Surrogate-model predictions

With estimated r2SCAN+rVV10, we obtain for cubic Si(100) deposited on cubic Hg3S2Cl2(100) a work of interfacial separation of 1.5 J/m².
With estimated r2SCAN+rVV10, we obtain for cubic HoS(100) deposited on tetragonal Zr5Te4(110) a work of interfacial separation of 1.1 J/m².
Calculations on cubic Ca(110) deposited on hexagonal La(0001) with estimated r2SCAN+rVV10 yield a work of interfacial separation of 1.3 J/m².
Calculations on orthorhombic Pt3Ge2(100) deposited on cubic LiI(110) with estimated r2SCAN+rVV10 (remark: this method failed a lab check: work of separation) yield a work of interfacial separation of 0.9 J/m².
Calculations on cubic SiGe(110) deposited on orthorhombic BaTiO3(010) with estimated r2SCAN+rVV10 yield a work of interfacial separation of 1.7 J/m².
Calculations on Y(0001) on PbO(001) (litharge structure) with estimated r2SCAN+rVV10 (remark: this method failed a lab check: a work of adhesion's change between two substrates) yield a work of separation (WoS) of 0.7 J/m².
With estimated r2SCAN+rVV10, we obtain for cubic CdO(100) deposited on cubic CaF2(111) a work of interfacial separation of 0.6 J/m².
Calculations on hexagonal NbAu2(10-10) deposited on trigonal BaMg2Sb2(10-11) with estimated r2SCAN+rVV10 (remark: this method failed a lab check: work of separation) yield a work of interfacial separation of 1.9 J/m².
Calculations on SiO2(110) [I-42d] deposited on monoclinic BiO2(111) with estimated r2SCAN+rVV10 yield a work of interfacial separation of 2.1 J/m².
With estimated r2SCAN+rVV10, we obtain for P-6m2 WC(10-11) on Pm-3m NbIr3(110) a work of interfacial separation of 5.6 J/m².
With estimated r2SCAN+rVV10, we obtain for cubic Au(111) deposited on cubic Th(111) a work of interfacial separation of 3.4 J/m².
Calculations on cubic Au(100) deposited on orthorhombic Ti9Se2(100) with estimated r2SCAN+rVV10 yield a work of interfacial separation of 4 J/m².
Calculations on tetragonal LaOCl(001) deposited on tetragonal PrOI(001) with estimated r2SCAN+rVV10 yield a work of interfacial separation of 0.4 J/m².
Calculations on monoclinic TaSe3(10-2) deposited on rhombohedral Pt3Te4(0001) with estimated r2SCAN+rVV10 yield a work of interfacial separation of 0.3 J/m².
With estimated r2SCAN+rVV10, we obtain for P-3m1 NiTe2(0001) on P2/c ZnWO4(110) (remark: this method failed a lab check: work of separation) a work of interfacial separation of 0.4 J/m².
With estimated r2SCAN+rVV10, we obtain for hexagonal AlTi4N3(0001) deposited on cubic GaAs(111)A (remark: this method failed a lab check: work of separation) a work of interfacial separation of 3 J/m².